Machine-learning estimates, not calculations

SrTa4O11(10-12) [P6322] covered by TaC(100) [Fm-3m]
functional: ML-predicted r2SCAN+rVV10
remark: this method failed a lab check: work of separation
work of separation: 1.25 J/m²

BaNb4O6(001) [P4/mmm] covered by WB(001) [I41/amd]
functional: ML-predicted r2SCAN+rVV10
work of separation: 1.64 J/m²